Estimates from a network trained on simulations for known or invented materials (not calculations)

ML-hybrid DFT (HSE06) run on AuZn2Zr3Ba3 (space group No. 44) finished: predicted electronic band gap = 0.0 eV
ML-r²SCAN+rVV10 run on amorphous Si0.9Y0.1O1.037N0.609 (remark: a learned potential made the glass) finished: density (d) = 2.9 g cm⁻³